# ML estimates for materials that may not exist (not simulated directly)

Formula	Space group	Method	Predicted band gap Eg [eV]
InZr2Se4	P2/m	ML-r²SCAN+rVV10	0.00
Pd2Ge2Ga	Immm	ML-r²SCAN	0.00
K7NaNb2S6O27	Cm	ML-r²SCAN	3.42
La2TaO5	P21	ML-r²SCAN+rVV10	0.70
Pd2AgTe6	P-31m	ML-r²SCAN+rVV10	0.00
Sr2Gd8PbBr4O25	Fdd2	ML-r²SCAN+rVV10	2.36
Hf4Al4CoRe7	I-4m2	ML-r²SCAN	0.00
CsBaHf4Sb4N2	P4/mmm	ML-r²SCAN	0.00
Ba2AgTaSe5	Cmc21	ML-r²SCAN	0.14
CuHgBe2ScO5	P21/m	ML-SCAN	1.33
HgInAs2	P-4m2	ML-r²SCAN+rVV10	0.00
Zr6PtSn	Pm-3	ML-r²SCAN	0.00